{"formula": "Pnma NiGe(001) on Fdd2 Ag2O3(010)", "xc": "ML-r2SCAN+rVV10", "remark": "this method failed a lab check", "W_sep [J m-2]": 5.24}